## In2SnO5 (#62)
ML-HSEsol results
predicted minimum direct band gap: 2.63 eV

## Al2Ga2MoWS12 (#36)
ML-r²SCAN results
predicted minimum direct band gap: 0.93 eV

## Pb3Ni3(WO6)(PO4)2 (#2)
ML-HSE results
predicted minimum direct band gap: 4.21 eV

## YInClO2F (P-1)
ML-r²SCAN results
predicted minimum direct band gap: 3.82 eV

## Ba7B4Se13 (#15)
ML-r²SCAN+rVV10 results
predicted minimum direct band gap: 2.38 eV

## BNbO4 (#60)
ML-r²SCAN results
predicted minimum direct band gap: 3.02 eV

## ZnTiO3 (zinc metatitanate) (#161)
ML-HSE results
predicted minimum direct band gap: 4.67 eV

## LiW2PaO8 (#119)
ML-HSE results
predicted minimum direct band gap: 1.33 eV

## Cs3BBr4 (#139)
ML-HSE results
predicted minimum direct band gap: 4.04 eV

## CsRb3Zn2Cl8 (#4)
ML-r²SCAN+rVV10 results
predicted minimum direct band gap: 5.12 eV

## K3GeBiAs (#46)
ML-HSE results
predicted minimum direct band gap: 0.86 eV

## K4Si5O12 (C2/c)
ML-r²SCAN results
predicted minimum direct band gap: 5.18 eV